Rough figures, taken from calculations and perturbed at random.

Our approximate r²SCAN+rVV10 with HSE06 band edges estimate of the valence band offset ΔE_v (positive if lower in PbFI) for 1L-PbFI/1L-germanium monohydride (remark: this method failed a lab check: barrier for holes) is 1.5 eV.
Within the approximate r2SCAN approximation, the energy change on moving the impurity from the main interface site to the Si site in the bulk of Si0.75Ge0.25 for Ga in place of Ge or Si at the interface of Si on Si0.75Ge0.25(001) (1.66×10¹⁴ per cm²) (remark: the alloy is an ordered stand-in) takes the value about 0.0 eV.
Going by approximate HSE06, the band offset shift (In0.5Al0.5As − InP) for the Fe-for-Al or Fe-for-In substitution at the heterointerface of In0.5Al0.5As on (001)-oriented InP (1.43×10¹⁴ per cm²) should be -0.02 eV.
At the approximate r²SCAN (VASP, relaxed) level, the E_seg (bulk → site) for P for Ge in the film (site 5, with 3 Ti and 2 Si as neighbours) at a contact of amorphous Ti0.33(Si,Ge)0.67 on Si0.5Ge0.5, sample 3 is -1.17 eV.
Within approximate PBE0, the transition level ε(-1/-3) measured from the VBM for a defect pair of an Al-for-Hf substitution and a Si-for-Hf substitution in ordered Hf0.5Zr0.5O2 (Pc, an ordered alloy) (remark: some electrons of Al_Hf–Si_Hf(-3) may be the host's own) comes to 5.82 eV.
Applied to In substituting for Ge or Si at the Ge/Si(111) heterointerface (1.95×10¹⁴ per cm²), approximate HSE06 gives the interfacial segregation energy (Ge bulk reference) as 0.08 eV.
Approximate r2SCAN predicts the E_form(vacancy) for V_Au-mediated Ga_Au diffusion in fcc gold to be 0.59 eV.
Checked the approximate PBE0 transition level ε(0/-1) measured from the VBM for a defect pair of a Ga-for-Al substitution and the N vacancy in 2H-aluminium nitride and got about 4.85 eV.
Estimated valence band offset ΔE_v (positive if lower in BaS3) for Fm-3m SnTe(100) on P-421m BaS3(001) (approximate r²SCAN+rVV10 with HSE06 band edges): about 1.4 eV.
We consider a defect pair of a Sc-for-Ga substitution and a native Ga interstitial in wurtzite gallium mononitride (remark: Sc_Ga–Ga_i(+3) has rearranged away from the named sites; Sc_Ga–Ga_i(+1) has rearranged away from the named sites), for which the approximate HSE06 transition level ε(+3/+1) measured down from the CBM is 0.5 eV.
We consider Si on Zr's site next to Y on Zr's site in monoclinic ZrO2 (P21/c), for which the approximate HSE06 E_b (> 0 is attractive) for Si_Zr⁺¹ + Y_Zr⁻¹ ⇌ (Si_Zr-Y_Zr)⁰ is about 0.7 eV.
For the E_b (> 0 is attractive) for neutral defects for La on Hf's site next to interstitial H in HfZrO4 (Pc, an ordered alloy), the approximate HSE06 value is about 4.33 eV.
At the approximate r2SCAN level, the lowest energy found at a separation of 3.73 Å relative to the nearest-neighbor pair (charge state +2) for B on Ga's site next to F on N's site in wurtzite GaN (P63mc) is about 1.05 eV.
With exchange and correlation described by approximate HSE06, the 3D migration barrier for V_B-mediated Mg_B diffusion in zinc-blende boron monoarsenide (-4 charge state) (remark: The guest and the vacancy have formal charges of one sign, so they may repel, and be kept together only by the definition; The r2SCAN search in 216 sites also met a path whose top is at only about 3.3 eV; The program warned of excitonic_instability at the lowest form or on the highest hop, so an electronic state may not be the lowest; At the highest saddle the closed shell isn't the lowest electronic state; In r2SCAN a state with 2 unpaired electrons is lower at the lowest form or the saddle, and no path was calculated in it) is 3.8 eV.
